{"compound": "BaTa2S6", "space_group": "C2/m, #12", "method": "ML-r2SCAN and r2SCAN+rVV10", "total (electronic + ionic) dielectric constant": 18}
{"compound": "Sr2P2Po6", "space_group": "P2_1/c, #14", "method": "ML-r2SCAN and r2SCAN+rVV10", "total (electronic + ionic) dielectric constant": 24}
{"compound": "GePo7O16", "space_group": "C2/c, #15", "method": "ML-r2SCAN and r2SCAN+rVV10", "total (electronic + ionic) dielectric constant": 44}
{"compound": "Na3Sr3GaN4", "space_group": "P2_1/c, #14", "method": "ML-r2SCAN and r2SCAN+rVV10", "total (electronic + ionic) dielectric constant": 15}
{"compound": "LiBaAs", "space_group": "P4/nmm, #129", "method": "ML-B3LYP", "total (electronic + ionic) dielectric constant": 20}
{"compound": "BaB5O7F3", "space_group": "Cmc2_1, #36", "method": "ML-DFT-r2SCAN", "total (electronic + ionic) dielectric constant": 5.0}
{"compound": "MgSnSb2", "space_group": "I-42d, #122", "method": "ML-HSEsol", "total (electronic + ionic) dielectric constant": 13}
{"compound": "AgMgF2O7", "space_group": "C2, #5", "method": "ML-r2SCAN and HSE06", "total (electronic + ionic) dielectric constant": 7}